According to ML-r²SCAN+rVV10, ZnGa(CN<sub>2</sub>)N in P222<sub>1</sub>, no. 17 has an estimated energy band gap of 2.9 eV.